{"compound": "monoclinic Fr2(SeH)Br", "space_group": "P2_1/m", "method": "ML-r2SCAN+rVV10", "hole mass [m_e]": 3.19}
{"compound": "Sm2O2S", "space_group": "P-3m1", "method": "ML-r²SCAN", "hole mass [m_e]": 1.17}
{"compound": "orthorhombic CaHf(PO4)2", "space_group": "Pnma", "method": "ML-r²SCAN", "hole mass [m_e]": 4.4}
{"compound": "orthorhombic K2CuBrCl3", "space_group": "Amm2", "method": "ML-r2SCAN+rVV10", "hole mass [m_e]": 2.33}
{"compound": "orthorhombic KNaGeTe3O12", "space_group": "Pnma", "method": "ML-r²SCAN", "hole mass [m_e]": 3.8}
{"compound": "Y8Sc7InO24", "space_group": "P-1", "method": "ML-r²SCAN", "hole mass [m_e]": 2.75}
{"compound": "tetragonal K5BrCl2O2", "space_group": "P4/mmm", "method": "ML-r2SCAN+rVV10", "hole mass [m_e]": 3.2}
{"compound": "monoclinic C8H12Br4", "space_group": "P2_1/c", "method": "ML-r2SCAN+rVV10", "hole mass [m_e]": 3.8}
{"compound": "monoclinic Tl2Sr3I8", "space_group": "C2/m", "method": "ML-r2SCAN+rVV10", "hole mass [m_e]": 2.34}
{"compound": "ZrSc3Tl8SnBi3S16", "space_group": "P-1", "method": "ML-r2SCAN+rVV10", "hole mass [m_e]": 0.56}
{"compound": "tetragonal Be8CuNiO10", "space_group": "P4_2/mmc", "method": "ML-r2SCAN+U", "hole mass [m_e]": 3.7}
{"compound": "tetragonal SrCa2Ge2O7", "space_group": "P4_2/mnm", "method": "ML-r²SCAN", "hole mass [m_e]": 3.3}
{"compound": "rhombohedral Zr2CSe3O12", "space_group": "R3", "method": "ML-r2SCAN+rVV10", "hole mass [m_e]": 8.1}
{"compound": "triclinic C12H4F4Na2N2", "space_group": "P-1", "method": "ML-r2SCAN+rVV10", "hole mass [m_e]": 7.0}
{"compound": "rhombohedral NaMn2SbO6", "space_group": "R3", "method": "ML-r2SCAN+U", "hole mass [m_e]": 1.40}
{"compound": "triclinic Fr2HfCl6", "space_group": "P1", "method": "ML-r2SCAN+rVV10", "hole mass [m_e]": 4.7}
{"compound": "InGeSiP", "space_group": "R3m", "method": "ML-r2SCAN+rVV10", "hole mass [m_e]": 0.281}
{"compound": "monoclinic CeUTl3CrBr12", "space_group": "C2/m", "method": "ML-r2SCAN+U+rVV10", "hole mass [m_e]": 10.9}
{"compound": "tetragonal Ba7SrAg8N8", "space_group": "I4_1md", "method": "ML-r2SCAN+rVV10", "hole mass [m_e]": 1.65}
{"compound": "hexagonal Sr3Y2TiZnWO12", "space_group": "P6_3mc", "method": "ML-r²SCAN", "hole mass [m_e]": 3.4}
{"compound": "rhombohedral CaNi2TeO6", "space_group": "R3", "method": "ML-r2SCAN+U", "hole mass [m_e]": 11.2}
{"compound": "triclinic C18H14CuN8", "space_group": "P-1", "method": "ML-r2SCAN+rVV10", "hole mass [m_e]": 14.8}
{"compound": "cubic BaSrBiVO6", "space_group": "F-43m", "method": "ML-r²SCAN", "hole mass [m_e]": 0.58}
{"compound": "orthorhombic BaDy2CoO5", "space_group": "Immm", "method": "ML-r2SCAN+U", "hole mass [m_e]": 5.3}